Estimates, from a fitted model

ML-estimated dielectric constant
Cr0.98Ga1.02O3 is 15.6
CeZnS0.33Se0.67O is 17.5
Cs2F9LaNi2 is 8.0
Mn2Se2O13 is 8.4
Sc3MoH4I3O4 is 9.6
Mg3Ga2I2O11 is 8.3
Sr3NdNb3O12 is 35.0
Hf3SnS8 is 21.0
Ca4ZnF10 is 9.1
Ho4Co3O10 is 17.2
NdTaTiS6 is 41.4
Al3Fe5O12 is 15.3
Cu3SeO6 is 8.9
Ba0.3Pb0.7GeTeO6 is 18.0
Eu2BaIrO6 is 18.0
Ba2Ce0.018Dy0.98Lu0.02NbO6.04 is 40.8
NaSb6AsI2O11 is 16.5
orthorhombic CoTeWO6 [P2_12_12] is 14.0
TaI2 is 7.5
ErMn0.95Fe0.05O3 is 17.1
LuNbS4 is 17.1
Rb12SmAlCd2O11 is 10.6
Rb3Eu2Ti2As5O16 is 15.7
Sr0.92Fe0.08O is 15.2
NaKH2SO5 is 5.9
cadmium monochloride is 12.8
NaTi2SbO6 is 67
tetragonal Cd0.9Zn0.1As2 [I4_122] is 17.3
Mn2V2Co2O11 is 11.5
BrCl3 [Cmc21] is 3.74
LaSiO3 is 14.9
Na2Al3B2PO11 is 6.3